Estimated by a model fitted to DFT

Calculations on a Pm-3m nickel monoaluminide (110)/Fddd scandium(III) telluride (001) stack with surrogate r2SCAN+rVV10 (remark: this method failed a lab check: work of separation) yield a work of separation of 1.17 J/m^2. With surrogate r2SCAN+rVV10, we obtain for a P6_3/mmc osmium(0001)/Fd-3m carbon(110) stack (remark: this method failed a lab check: work of separation) a work of separation of 4.9 J/m^2. Calculations on a Fm-3m lead(111)/P4_2/mnm titanium dioxide (110) stack with surrogate r2SCAN+rVV10 (remark: this method failed a lab check: work of separation) yield a work of separation of 0.64 J/m^2. Calculations on Cmcm ScGe2(010) on Fm-3m Ir2P(110) with surrogate r2SCAN+rVV10 yield a work of separation of 3.67 J/m^2.